{"compound": "C20H28N6O6", "space_group": "P-1", "method": "ML-r2SCAN+rVV10 shifted to the HSE06 gap", "zero-frequency electronic birefringence Δn(0)": 0.34}
{"compound": "Mn₃V₅FeGe₃O₂₁", "space_group": "C2/c", "method": "ML-r2SCAN+U", "ferromagnetic stabilization energy relative to the lowest competing magnetic order [meV per magnetic atom]": -6}
{"compound": "MgZrP₂", "space_group": "I4₁/amd", "method": "ML-DFT-r2SCAN", "F_vib including zero-point energy at 1000 K [meV per atom]": -303}
{"compound": "Co16CP15", "space_group": "Cm", "method": "ML-DFT-r2SCAN", "spin polarisation at the Fermi level [%]": 31}